Learned estimates of DFT results for real and hypothetical materials (not first-principles results)

Formula & Space group & Case & Theory & Remark & Result \\
\hline
Y₃Mg₃IrAl₂ intermetallic & P-62m & - & ML-r2SCAN & - & interband contribution to ε_2 at 0.5 eV 63 \\
Zr-terminated orthorhombic perovskite-structured SrZrO₃(101) with an Al(111) overlayer & - & - & ML-r2SCAN+rVV10 & - & separation between the metal and substrate slabs 2.14 Å \\
Fm-3m PbF₂(110) on top of Pnma ScAlO₃(001) & - & - & ML-r2SCAN+rVV10 with HSE06 band edges & - & E_c(PbF₂) - E_c(ScAlO₃) -1.89 eV \\
NdTl₃AsPO₈ & C2/m & - & ML-GW (G₀W₀@r2SCAN) & 4f levels left out & predicted minimum direct band gap with spin-orbit coupling 4.38 eV \\
melt-quenched amorphous Si–B–Te–Y–O (26.6 at.% Si, 3.1 at.% B, 2.7 at.% Te, 1.7 at.% Y and 65.9 at.% O) & - & - & ML-r2SCAN+rVV10 & a learned potential made the glass & cation coordination number (mean) 3.97 \\
CdSnAsP & Cc & - & ML-r2SCAN+rVV10 and r2SCAN & - & elastic stiffness constant C11 108 GPa \\
CaSiNi2Bi3Os & I-42m & - & ML-r2SCAN & - & unscreened Drude plasma frequency ħω_p 3.37 eV \\
SrCuSF & P4/nmm & P-for-S substitution (P_S), at the allowed chemical potentials that minimize its formation energy & ML-r2SCAN with HSE06 band edges & further charges may be stable & formation energy (charge -1, Fermi level at VBM) 2.91 eV \\
Hf₃NiRhAuAl₃ & P-6 & - & ML-r2SCAN & - & R at λ = 550 nm 54.4 % \\
Nb6MnMg & Pm-3 & - & ML-r2SCAN & - & elastic stiffness constant C44 58.9 GPa \\
sodium iron gallium oxide NaFeGa₄O₈ & Pm & - & ML-r2SCAN+U & - & hole effective mass along [001] 14.1 m_0 \\
Ca₅La₅AsP₁₃ & I4/m & - & ML-r2SCAN & - & R at λ = 650 nm 33.6 % \\
aluminum silicide AlSi₂ & P6/mmm & - & ML-r2SCAN & - & √⟨v_F²⟩ 13.1 ×10⁵ m/s \\
NaB₆C & Amm2 & - & ML-r2SCAN & - & maximum thickness-mode electromechanical coupling coefficient k_t² 0.09 % \\
SbAs₂Si & R3m & - & ML-r2SCAN+rVV10 & - & N(E_F) 0.298 per eV per atom \\
barium tantalum oxide Ba₂Ta₂O₇ & P2₁ & absolute temperature 300 K & ML-r2SCAN & - & lattice part of the thermal conductivity along c 1.38 W m⁻¹ K⁻¹ \\
TaH₂Br & P4/n & - & ML-r2SCAN+rVV10 & - & conduction-band effective mass parallel to the ab plane 2.02 m_0 \\
Ca₄Tb₂FeAsO₁₀ & P1 & - & ML-r2SCAN+U shifted to the HSE06 gap & - & maximum theoretical PV efficiency for a 0.5-micrometer-thick absorber (direct absorption only) 2.7 % \\
zinc gallium antimonide ZnGaSb & F-43m & - & ML-r2SCAN & - & interband contribution to ε_2 at 1.5 eV 50.3 \\
amorphous Ga66Hf18Zn16 oxide & - & - & ML-r2SCAN+rVV10 & a learned potential made the glass & cation coordination number (mean) 4.83 \\
SrH₂P₂O₇ & C2/c & absolute temperature 300 K & ML-r2SCAN & - & thermal-conductivity-weighted median phonon lifetime 6.9 ps \\
ZrHf₂Ni₉ intermetallic & R-3m & - & ML-r2SCAN & - & DOS at E_F 0.235 per eV per atom \\
Tl5Cu14Te10 & Immm & - & ML-r2SCAN & - & small-sphere absorption in water over the 700–1350 nm range 3.80 μm²/μm³ \\
titanium aluminum nitride Ti₅AlN₆ & C2/m & - & ML-r2SCAN & - & elastic stiffness constant C33 538 GPa \\
KRuH2Br8 & P-1 & - & ML-r2SCAN+rVV10 shifted to the HSE06 gap & - & static refractive index n(0) 2.55 \\
bismuth titanium oxide Bi₂Ti₄O₁₁ & C2/c & (101) surface & ML-r2SCAN & - & predicted energy gap at the surface 2.48 eV \\
Ca6Al7Ga2Ni18At3 & Pmm2 & - & ML-r2SCAN & - & interband contribution to ε_2 at 1 eV 31.5 \\
zirconium manganese tantalum oxide Zr₂MnTaO₈ & I23 & - & ML-r2SCAN+U & - & cell volume per atom 11.5 Å3/atom \\
cobalt fluoride CoF₃ & C2/c & - & ML-r2SCAN+U+rVV10 shifted to the HSE06 gap & - & birefringence value (Δn) at λ = 589 nm 0.104 \\
I-43d Bi₄Ge₃O₁₂(100) on top of R-3m La₂GeI₂(0001) & - & - & ML-r2SCAN+rVV10 with HSE06 band edges & - & E_c(Bi₄Ge₃O₁₂) - E_c(La₂GeI₂) 1.10 eV \\
cesium magnesium vanadium bromide CsMgVBr₆ & P312 & - & ML-r2SCAN+rVV10 & - & electron effective mass for density of states calculations 5.8 m_0 \\
BaYPt₁₀ intermetallic & Pmmm & - & ML-r2SCAN & - & first (lowest) plasmon energy 16.2 eV \\